Surrogate-model predictions for real and hypothetical materials

We ran ML-r²SCAN on Ni$_{6}$Ge$_{5}$(10$\bar{1}$0) (P$\bar{6}$, hexagonal) and found that its work function φ is 4.75 eV. When the (211) surface of Be8Co3IrPd7W (Pm-3m) is calculated with ML-r²SCAN, the work function φ is 4.57 eV. When the (31-2) surface of Lu5S8 (C2/m) is calculated with ML-r²SCAN, the work function φ is 5.87 eV. When Sc$_{7}$Zn$_{2}$InNi$_{2}$(0001) (R3m, rhombohedral) is calculated with ML-r²SCAN, the work function φ is 3.22 eV.